Estimated by a model fitted to DFT

C in Fd-3m, Sc occupying one C site directly beside the Mg_C substitutional defect
functional: ML-predicted HSE06
association energy for Mg_C(+1) + Sc_C(+1) → Mg_C–Sc_C(+2): 6.02 eV

rhombohedral LaAlO3 in R-3c, nearest-neighbour pair of the Ge_La substitutional defect and the C-on-La substitution
functional: estimated HSE06
charge-conserving binding energy for C_La(+2) + Ge_La(+1) → C_La–Ge_La(+3): 0.82 eV

monoclinic HfO2 in P21/c, Re on Hf's site next to a vacancy of O
functional: ML-HSE06
remark: shallow levels aren't counted
+1/0 ionization level above the VBM: 3.76 eV

wurtzite GaN, As on N's site next to interstitial K
functional: estimated HSE06
binding energy (positive if they attract) (Fermi level at the conduction band's bottom): 0.19 eV